# Surrogate-model predictions for possibly hypothetical materials (not simulated directly)

La-Ti-Co compound LaTiCo (P4/nmm, no. 129) by ML-DFT-r2SCAN -> plasma frequency 4.31 eV